Task: estimate the ML-r²SCAN+rVV10 result for amorphous Hf65Ta20Zr15 oxide (remark: a learned potential made the glass).
Answer: formation energy -3.57 eV/atom